Source of all values: a machine-learned model estimating the named method's output, not calculations or measurements. Some random noise has been added.

Within ML-estimated DFT (r2SCAN), the segregation energy per dopant atom for one Zn atom in an interstitial position at the junction of a-La2O3 and Si(001) (remark: an idealized interface; a learned potential made the glass) comes to -2.49 eV.
According to ML-estimated DFT (r2SCAN), the interfacial segregation energy (energy at the preferred interface site, taking the semiconductor interior as zero) for substitutional Sb at the plane of contact between OsO2 and SiGe(001) (remark: an idealized interface) equals -1.0 eV.
The ML-estimated DFT (r2SCAN) number for the best-site segregation energy of one Co atom in an interstitial position at an interface site in the Mo3Si/Si(111) stack (remark: an idealized interface) is -1.5 eV.
For an interface between a-TiO2 and Si(001) containing Hf at an interstitial site (remark: an idealized interface; a learned potential made the glass), ML-estimated DFT (r2SCAN) gives the solute segregation energy (energy with the dopant at its preferred interface site less that with it in the semiconductor) as -4.3 eV.
For P at a site normally held by Ge at the interface of Mo3Si on Ge(110) (remark: an idealized interface), ML-estimated DFT (r2SCAN) gives the interfacial segregation energy as -1.37 eV.
As for the S_Si substitutional defect at the buried interface of Pt2Sn3-covered Si(111) (remark: an idealized interface), the interface segregation energy with ML-estimated DFT (r2SCAN) comes out at -1.3 eV.
The ML-estimated DFT (r2SCAN) data give the best-site segregation energy (interface minus semiconductor interior) for the Cu_i defect at the interface of Si(110) with an overlayer of Mo (remark: an idealized interface) as -2.2 eV.
The dopant segregation energy (best interface site relative to the semiconductor interior, negative if the interface is preferred) for the Te-on-Si substitution at the plane of contact between V3Si and Si(110) (remark: an idealized interface), according to ML-estimated DFT (r2SCAN), is -2.1 eV.
For C on the Si sublattice at the interface of Si(111) with an overlayer of W5Si3 (W5Si3 type) (remark: an idealized interface), the solute segregation energy (energy with the dopant at its preferred interface site less that with it in the semiconductor) expected from ML-estimated DFT (r2SCAN) is -0.58 eV.
What does ML-estimated DFT (r2SCAN) give for the interfacial segregation energy of Zr5Ge3 on Si(001) with one Sc atom in an interstitial position at the interface (remark: an idealized interface)? -3.1 eV.
The ML-estimated DFT (r2SCAN) value of the interface segregation energy for Mg at a site normally held by Ge at the interface that Ge(111) forms with MoSi2 (remark: an idealized interface) is -1.2 eV.
We report the ML-estimated DFT (r2SCAN) dopant segregation energy (best interface site relative to the semiconductor interior, negative if the interface is preferred) for an interface between TiAl2 and Ge(001) containing one Sc atom in an interstitial position (remark: an idealized interface) as -2.0 eV.
